Estimates, from a fitted model

Table. ML-estimated bulk modulus B [gigapascals].
AlAgSi2O6, 130
SmDyO3, 150
Ge0.15Sn0.85, 51
SmBiO3, 80
Tb2Ni1.93Hg0.75Cd0.25, 80
P3m1 ErSI, 27
Sr2CeMn2Cu2Ge4, 67
Rb2ReI6, 13
Cmcm GaSiMo, 170
PPbO3, 54
Tb6Sb2Ru, 66
Ta10Co3Ge6B18, 250
Ag2RuO3, 120
RbMnI3, 14
BiPt7, 240
La3Ba2Pb5Br3O12, 49
Rb0.95LiTl0.05S, 25
Na2HgP4C4, 17
Cs2KZn0.1Co0.9F6, 38
Ti3Si0.4Ge0.6C2, 170
BeAs2Si, 90
NaInCl4, 14
K4TlTe2Cl13, 16
Na3LuO4, 76
Ga2Se (Pn-3m, #224), 43
Zn0.2Co0.8Br, 24
Ru2O3, 270
Mg9P2Pt3O20, 130
ScTe2, 47
Cu0.576Zn1.344Ti1.04O4, 160
K4SmZn6PO12, 77
VGa3Ag4S6O27, 56